Machine-learning estimates for materials that may not exist

[ML-r²SCAN] V2NiPd2Ru2Rh (F-43m, cubic): largest spin moment within a sphere = 0.7 μB